Estimates, from a fitted model

ML-estimated volume per atom [Å³/atom]:
Rb2CrH8I5S4: 24.8
Na0.5Tl0.5Sn4P3O12: 16.34
Zn0.1Cu0.9CrFeO4: 10.22
Hf6NiTe2: 20.8
LaMn4Al8: 15.98
Sr3Sb2MgO9: 12.84
LuIr2P2: 15.91
Pb0.97Sr0.03SO4: 13.42